Crystal; Theory; Remark; Energy of formation [eV atom⁻¹]
Co79Y11Fe10 glass; ML-r2SCAN; a learned potential made the glass; 0.04
amorphous Ti18Se57Te25; ML-r2SCAN+rVV10; a learned potential made the glass; -0.42
amorphous 49.7SnO2-32.8ZrO2-5.8Ga2O3-11.6ZnO (mol%); ML-r2SCAN+rVV10; a learned potential made the glass; -2.37
amorphous 75SiO2-25Sc2O3 (mol%); ML-r2SCAN+rVV10; a learned potential made the glass; -3.26
amorphous Si52B27Zn21 oxide; ML-r2SCAN+rVV10; a learned potential made the glass; -2.61
amorphous Si69B22P9; ML-r2SCAN; a learned potential made the glass; 0.19
amorphous 56.4Ga2O3-14.5Al2O3-17.1ZrO2-12MgO (mol%); ML-r2SCAN+rVV10; a learned potential made the glass; -2.44
amorphous Sb15As5Te80; ML-r2SCAN+rVV10; a learned potential made the glass; 0.08
Co73B20Ta7 glass; ML-r2SCAN; a learned potential made the glass; 0.00
amorphous 64.9SiO2-22.3B2O3-12.8La2O3 (mol%); ML-r2SCAN+rVV10; a learned potential made the glass; -3.01
amorphous Si30Se24Te46; ML-r2SCAN+rVV10; a learned potential made the glass; -0.11
amorphous Ge50Te18Se32; ML-r2SCAN+rVV10; a learned potential made the glass; -0.04
amorphous 51.7HfO2-33.3SnO2-14.9In2O3 (mol%); ML-r2SCAN+rVV10; a learned potential made the glass; -2.66
amorphous Sb67Se28Nb5; ML-r2SCAN+rVV10; a learned potential made the glass; -0.05
amorphous Ti44Ba31Al13Nb12 oxide; ML-r2SCAN+rVV10; a learned potential made the glass; -3.30
amorphous As28Ge40Se28S4; ML-r2SCAN+rVV10; a learned potential made the glass; -0.03
amorphous Si58As26Ti16 oxide; ML-r2SCAN+rVV10; a learned potential made the glass; -2.65
amorphous Ge31Te45Se24; ML-r2SCAN+rVV10; a learned potential made the glass; -0.03
amorphous Sb13Ge14Se46Te27; ML-r2SCAN+rVV10; a learned potential made the glass; -0.09
amorphous 90.1ZrO2-4.4La2O3-3.8P2O5-1.6Al2O3 (mol%); ML-r2SCAN+rVV10; a learned potential made the glass; -3.59
amorphous 73.9Ta2O5-26.1PbO (mol%); ML-r2SCAN+rVV10; a learned potential made the glass; -2.87
amorphous Zr96Ta4 oxide; ML-r2SCAN+rVV10; a learned potential made the glass; -3.63
Co58B29W13 glass; ML-r2SCAN; a learned potential made the glass; 0.03
amorphous 43.5SiO2-38.8CaO-17.6B2O3 (mol%); ML-r2SCAN+rVV10; a learned potential made the glass; -3.00
amorphous As16S58Se26; ML-r2SCAN+rVV10; a learned potential made the glass; 0.05
amorphous 65.1WO3-16.3La2O3-18.6SiO2 (mol%); ML-r2SCAN+rVV10; a learned potential made the glass; -2.74
amorphous Ge42Sb15P5S38; ML-r2SCAN+rVV10; a learned potential made the glass; -0.07
amorphous 65Bi2O3-35Al2O3 (mol%); ML-r2SCAN+rVV10; a learned potential made the glass; -1.96
amorphous Si0.74B0.26O0.916N0.636; ML-r2SCAN+rVV10; a learned potential made the glass; -2.00
amorphous 34.7In2O3-52.8SnO2-4.2Ga2O3-8.3ZnO (mol%); ML-r2SCAN+rVV10; a learned potential made the glass; -1.78
amorphous B76Co13Ta6Mo5; ML-r2SCAN; a learned potential made the glass; -0.07
amorphous 75.4Ta2O5-24.6ZrO2 (mol%); ML-r2SCAN+rVV10; a learned potential made the glass; -3.10